Estimates, from a fitted model

Columns: ML-estimated shear modulus [GPa]; ML-estimated average volume per atom [Å³]; ML-estimated formation enthalpy [eV/atom]
Cd2Si2Te3As6, 19.5 25.6 -0.19
intermetallic NbGaNi4, 81 12.35 -0.33
Ca0.97Sr0.03CO3, 33.7 11.89 -2.5
ReB1.98Sn0.02, 270 9.11 -0.44
LuCuSiF9, 24.0 13.33 -3.3
cadmium germanide Cd2Ge [Fm-3m, cubic], 25.5 22.8 0.01
N2CdSi, 92 11.79 -0.72
Sm2B5F21, 17.5 13.09 -3.5
calcium neodymium zinc oxide CaNd2ZnO5, 66 13.54 -3.2
Sr3Ta2MnO9, 75 13.17 -3.2
Al0.3CIn0.7Nb2, 104 15.23 -0.51
chromium copper molybdenum oxide Cr0.25CuMo0.75O2, 54 11.62 -1.5
intermetallic Pt3Ir4, 144 14.54 0.04
Cd2CS, 24.1 19.28 0.00
GeCo5Sn2, 71 13.58 -0.13
Ta0.14Zr0.86Co2, 71 13.83 -0.34
La4Sb2O9, 31.7 17.41 -3.0
gallium tin sulfide Ga2Sn3S9, 15.9 24.5 -0.63
KCaF3, 28.1 16.75 -3.7
HfSc2Nb8Au2N9, 128 12.51 -1.2
In0.25Sn0.75, 12.5 26.8 -0.06
GeSiMo, 159 14.33 -0.33
GeS0.3Se0.7, 20.8 22.1 -0.30
V9H2C2N17, 48.5 10.85 -0.56